# Properties predicted by machine learning for materials that may not exist (not first-principles results)

crystal & method & remark & result \\
\hline
1L SnS in contact with As(01-12) & ML-r2SCAN+rVV10 with HSE06 band edges & this method failed a lab check & electron barrier 1.25 eV \\
Cd0.5625Mg0.4375S/AlP on InP(110) & ML-HSE06 + SOC & this method failed a lab check & electron barrier from the first layer into the second 0.09 eV \\